| Compound | Space group | System | Method | Remark | Result |
|---|---|---|---|---|---|
| a-Ge28As15Sb9Te48 | - | - | ML-r2SCAN+D3 | a learned potential made the glass | formation energy per atom 0.06 eV/atom |
| Fe8SiGe3O16 | P21, monoclinic | (011) face | ML-DFT-r2SCAN | - | E_vac − E_VBM 4.12 eV |
| Re2P on CdZnTe2(001) | - | - | ML-DFT-r2SCAN | - | interfacial energy 1.51 J/m² |
| amorphous ZrO2 covered by Mn3Co | - | - | ML-DFT-r2SCAN | a learned potential made the glass; this method failed a lab check | WF_eff 4.26 eV |
| NbSrRbS4 | P21/m, monoclinic | - | ML-DFT-HSE06 | - | predicted bandgap energy 3.14 eV |
| Al0.8125Ga0.1875N/ZnO on GaN(0001) | - | - | ML-HSE06+SOC | this method failed a lab check | ΔE_v (Al0.8125Ga0.1875N relative to ZnO) -0.52 eV |
| F-43m BAs (110) covered by P63/mmc Ti3Al (0001) | - | - | ML-r2SCAN+rVV10 with HSE06 band edges | this method failed a lab check | Schottky barrier height for electrons 1.08 eV |
| H2TeCl6 | C2/c, monoclinic | (110) face | ML-r2SCAN+rVV10 | - | E_vac − E_VBM 7.53 eV |
| PuCoRbCl6 | P-1, triclinic | - | ML-r2SCAN+U+rVV10 | - | conduction-band effective mass 28 mₑ |
| In2ZnSe2S2 | P1, triclinic | Sb substituting for In (SbIn), at the defect's most favorable μ limit | ML-r2SCAN+rVV10 with HSE06 band edges | further charges may be stable | formation energy (E_F = E_g/2) 1.05 eV |
| Fm-3m NaF (100) covered by Pnnm NiSb2 (110) | - | - | ML-r2SCAN+rVV10 with HSE06 band edges | this method failed a lab check | Schottky barrier height for electrons 4.62 eV |
| AgMg(110) on GaN(11−20) (wurtzite structure) | - | - | ML-r2SCAN+rVV10 with HSE06 band edges | - | Schottky barrier height for electrons 1.30 eV |
| Sc8AlB6N3 | P6/mmm | - | ML-DFT-r2SCAN | without LO-TO splitting | highest phonon wavenumber at q = 0 (without LO–TO splitting) 786 cm^-1 |
| Rh2CoTe6 | C2/m, monoclinic | (100) face | ML-r2SCAN+rVV10 | - | electron work function 5.07 eV |
| Cu (111)/lithium niobate-type LiNbO3 (11−20) | - | - | ML-r2SCAN+rVV10 | this method failed a lab check | work of separation 0.87 J/m² |
| Ta10V14AsSn7H2 | Cmmm, orthorhombic | (100) face | ML-DFT-PBEsol | - | specific surface energy 2.09 J/m² |
| 1L PdS2 on a Bi (01-12) electrode | - | - | ML-r2SCAN+rVV10 with HSE06 band edges | this method failed a lab check | Schottky barrier height for electrons 0.46 eV |
| Ca5As2O2 | Ima2, orthorhombic | - | ML-r2SCAN and r2SCAN+rVV10 | - | high-frequency dielectric constant 5.97 |
| NeKGe3P5 | Pmc21, orthorhombic | at T = 300 K | ML-DFT-r2SCAN | - | lattice thermal conductivity without isotope scattering 3.22 W m-1 K-1 |
| Sr0.5Ca0.5Zr0.25Ti0.75O3/KTa0.5Sb0.5O3 on LaScO3(001) | - | - | an ML model of a dielectric-dependent hybrid+SOC | this method failed a lab check | ΔE_v (Sr0.5Ca0.5Zr0.25Ti0.75O3 relative to KTa0.5Sb0.5O3) 0.48 eV |
| P21/c HfO2 (10-1)/I-42d CuAlTe2 (001), fit 2 | - | - | ML-r2SCAN+rVV10 with HSE06 band edges | - | ΔE_v (HfO2 relative to CuAlTe2) -2.74 eV |
| Pnnm FeAs2 (101) covered by Fm-3m Al (100) | - | - | ML-r2SCAN+rVV10 with HSE06 band edges | this method failed a lab check | Schottky barrier height for electrons 0.67 eV |
| CuFe2As2O8 | Pbcm, orthorhombic | - | ML-r2SCAN+U | - | conduction-band effective mass 5.5 mₑ |
| a-Ga23Si24P53 | - | - | ML-DFT-r2SCAN | a learned potential made the glass | formation energy per atom -0.22 eV/atom |